Surrogate-model predictions

Q: What does ML-estimated r2SCAN+rVV10 give for an I4/mmm Pt2Si(112)/Pnma SrRuO3(010) junction?
A: The work per unit area to separate the interface into two free surfaces is 1.88 J/m^2.

Task: estimate the ML-estimated r2SCAN+rVV10 result for a Pnma BaBr2(001)/P63/mmc LaSeF(0001) junction.
Answer: work per unit area to separate the interface into two free surfaces 0.56 J/m^2